Estimates, from a fitted model

# ML-estimated elastic constant C11 [GPa]; ML-estimated shear modulus G [GPa]; ML-estimated formation enthalpy [eV/atom]; ML-estimated Debye temperature [K]; ML-estimated incompressibility [gigapascals]
SmC3N4 | 110 29.9 -0.36 366 66
YbNi2B2N | 310 84 -0.75 400 189
Li2SBr6 | 25 8.0 -0.80 163 15.9
Tl2Se3 | 34 9.1 -0.23 125 22.2
Zr0.99Ba0.01O2 | 350 93 -3.82 580 173
Ba0.96Sr0.04BrF | 71 19.6 -3.47 223 42.5
Rb2AgBiCl6 | 43 8.8 -1.48 164 26.8
Rb2TiF6 | 45 14.1 -3.44 251 24.2
H3P | 10 3.95 0.02 235 4.73
cubic Ti0.77V0.23 (space group Im-3m, #229) | 130 30.8 0.00 278 104
CrCoO | 290 79 -1.10 479 181
SrCr1.98Mo0.02O7 | 59 16.1 -2.09 287 34.8
Ni0.72Zn0.28 | 220 66 -0.18 405 165
cubic CdNb2Pb3O9 (space group Pm-3m, #221) | 150 44.8 -2.03 297 98
Cs4MnCl6 | 31 8.5 -2.14 157 16.9
SnSc2Ga2 | 140 45.9 -0.68 334 81
Pr0.8Ca0.2 | 39 13.5 -0.04 155 25.0
Cu4OF6 | 110 29.5 -1.65 350 73
MnGaCu2 | 120 42.7 -0.12 300 108
CsNbSi2O7 | 170 42.8 -2.95 418 65
Ba3BeSe4 | 70 22.8 -1.95 212 42.6
TbNi9In2 | 210 61 -0.25 329 148
K12As3P | 26 7.0 -0.47 197 15.5